Machine-learning estimates, not calculations

formula  space group  system  theory  result
GaN  P63mc  Zn migration by the interstitial mechanism, wurtzite, charge 0  ML-hybrid DFT (HSE06)  migration barrier 0.75 eV
alpha-Al2O3  R-3c  interstitial Cu next to interstitial K  ML-estimated hybrid DFT (HSE06)  binding energy E_b (> 0 is attractive) for Cuᵢ′ + Kᵢ′ ⇌ (Cuᵢ-Kᵢ)′′ 0.77 eV
monoclinic HfO2  P21/c  As on Hf's site next to N on O's site  ML-estimated hybrid DFT (HSE06)  binding energy E_b (> 0 is attractive) for As(Hf)• + N(O)′ ⇌ (As(Hf)-N(O))× 1.21 eV
4H-silicon carbide  P6₃mc, No. 186  Si-Pt pair (Siᵢ–Pt(C))  ML-hybrid DFT (HSE06)  binding energy E_b (> 0 is attractive) for neutral pair from neutral constituents 2.98 eV
monoclinic zirconia  P2₁/c, No. 14  Sc-Ba pair (Sc(Zr)–Ba(Zr))  ML-estimated hybrid DFT (HSE06)  binding energy E_b (> 0 is attractive) for neutral pair from neutral constituents 1.03 eV